# ML estimates for possibly hypothetical materials

With ML-r2SCAN+rVV10, we obtain for a Tl (0001) coating on GeO₂ (100) (rutile type) (remark: this method failed a lab check) a work of separation W_sep of 0.5 J/m^2.